# Neural-network predictions for possibly hypothetical materials (not first-principles results)

[ML-r2SCAN+rVV10 with HSE06 band edges] tetragonal Ga3AlSb4 [No. 121], gallium vacancy defect, in the growth that favours it most (remark: further charges may be stable): midgap formation energy = 1.75 eV
[ML-r2SCAN+rVV10 with HSE06 band edges] monoclinic Tm2Ag4GeTe7 [No. 14], silver interstitial, in the growth that favours it most (remark: further charges may be stable): midgap formation energy = 0.60 eV
[ML-r2SCAN+rVV10 with HSE06 band edges] orthorhombic ScInTe3 [No. 36], tin dopant on an indium site, in the growth that favours it most (remark: further charges may be stable): midgap formation energy = 0.51 eV
[ML-r2SCAN with HSE06 band edges] RbHfF5 [Cmce], Al on Hf's site, in the growth that favours it most (remark: further charges may be stable): midgap formation energy = 0.24 eV
[ML-r2SCAN with HSE06 band edges] Pb4Zr3TiO12 [P1], C on O's site, in the growth that favours it most (remark: further charges may be stable): midgap formation energy = 4.21 eV
[ML-r2SCAN+rVV10 with HSE06 band edges] CuIn3C2Te2 [P-4m2], Fe on Cu's site, in the growth that favours it most (remark: further charges may be stable): midgap formation energy = 1.11 eV
[ML-r2SCAN with HSE06 band edges] Sr2BiO4 [P1], F on O's site, in the growth that favours it most (remark: further charges may be stable): midgap formation energy = 0.63 eV
[ML-r2SCAN+rVV10 with HSE06 band edges] orthorhombic ZnCdTe2 [No. 31], neodymium dopant on a zinc site, in the growth that favours it most (remark: further charges may be stable): midgap formation energy = 1.43 eV